Surrogate-model predictions

Compound & Space group & System & Functional & Remark & Result \\
\hline
HfZrO4 & Pc & N_O substitution paired with interstitial F, an ordered alloy & estimated HSE06 & shallow levels aren't counted & (+2/0) level measured from the valence band maximum 1.95 eV \\
hexagonal GaN & - & first-neighbour pair formed by the La_Ga substitutional defect and the Li-on-Ga substitution & surrogate HSE06 & shallow levels aren't counted & thermodynamic +1/0 level above the valence band 0.84 eV \\
zinc-blende InP & - & vacancy on the In site paired with a K interstitial & ML-estimated HSE06 & shallow levels aren't counted & ε(0/-1) above the valence band maximum 0.33 eV \\
ZrSiO4 & - & interstitial S in charge state 0, zircon-type & ML-HSE06 & - & migration energy 0.52 eV \\
α-Al2O3 & R-3c & S on O's site next to Se on O's site & ML-estimated HSE06 & shallow levels aren't counted & +2/+1 thermodynamic level (from VBM) 2.12 eV \\
Si & - & interstitial vanadium neighboring substitutional Ag & ML-estimated HSE06 & - & binding energy E$_{b}$ (neutral pair from neutral constituents, positive means attraction) 2.04 eV \\
β-Si3N4 & P63/m & Sb at a Si site paired with a missing N atom & estimated HSE06 & shallow levels aren't counted & energy of the 0/-2 transition above the valence band top 3.97 eV \\
monoclinic HfO2 & - & La_Hf substitutional defect immediately neighbouring an extra O atom between lattice sites & ML-estimated HSE06 & shallow levels aren't counted & +1/0 level relative to the VBM 1.22 eV \\